Estimates for ideal, clean interfaces

Crystal, Functional, Remark, Interfacial work of separation [J/m²]
V (110) with a SrGa4 (101) overlayer, ML-estimated r2SCAN+rVV10, -, 3.21
SrHBr (001) with a BaO2 (001) overlayer, ML-estimated r2SCAN+rVV10, -, 0.25
FePt (101) with a NbAs2 (20-1) overlayer, ML-estimated r2SCAN+rVV10, -, 2.65
Cu3Al (001) with a Ni2In3 (10-10) overlayer, ML-estimated r2SCAN+rVV10, -, 3.26
Mo5Ge3 (110) with a Pt3Si (110) overlayer, ML-estimated r2SCAN+rVV10, -, 3.92
SiO2 (110) (I-42d) with an AgBr (100) overlayer, ML-estimated r2SCAN+rVV10, -, 0.7
Pd20Te7 (11-20) with a V (110) overlayer, ML-estimated r2SCAN+rVV10, -, 4.09
P63/mmc TaS2(0001) on I4/mmm Pa(110), ML-estimated r2SCAN+rVV10, -, 2.86
CoPt (100) with a TaRu (111) overlayer, ML-estimated r2SCAN+rVV10, -, 5.7
ZrCoBi (110) with a TiC (100) overlayer, ML-estimated r2SCAN+rVV10, this method failed a lab check: work of separation, 1.92
cubic C (110) with an InBO3 (10-11) overlayer, ML-estimated r2SCAN+rVV10, -, 1.42
CaMg2Bi2 (0001) with a MnPt (001) overlayer, ML-estimated r2SCAN+rVV10, this method failed a lab check: work of separation, 1.79
Ca-terminated orthorhombic perovskite-structured CaTiO3 (010)/Ir (111) interface, ML-estimated r2SCAN+rVV10, this method failed a lab check: a work of adhesion's change between two substrates, 1.22
Mg (0001) with an AuSn (10-10) overlayer, ML-estimated r2SCAN+rVV10, -, 1.4
Pnma NiSi(111) on Pm-3m LaZn(100), ML-estimated r2SCAN+rVV10, -, 3.13
GaS (0001) with a Rb2S (111) overlayer, ML-estimated r2SCAN+rVV10, -, 0.21
NaH (100) with a Gd2BiO2 (001) overlayer, ML-estimated r2SCAN+rVV10, this method failed a lab check: work of separation, 0.56
Pd3S (110) with a Ta2Ni (211) overlayer, ML-estimated r2SCAN+rVV10, -, 4.81
Ba3TiS5 (001) with a Pt (100) overlayer, ML-estimated r2SCAN+rVV10, this method failed a lab check: work of separation, 1.73
PdSi (011) with a ThNi2 (0001) overlayer, ML-estimated r2SCAN+rVV10, -, 3.67
Fm-3m LiCl(100) on C2/c GdNbO4(110), ML-estimated r2SCAN+rVV10, -, 0.7
Zn2SnO4 (001) [spinel (100)] with a NbIr3 (100) overlayer, ML-estimated r2SCAN+rVV10, this method failed a lab check: work of separation, 2.63
Cr5B3 (112) with an IrGe4 (10-10) overlayer, ML-estimated r2SCAN+rVV10, -, 4.06
I41/amd TiO2(101) on Pa-3 RuTe2(110), ML-estimated r2SCAN+rVV10, -, 0.31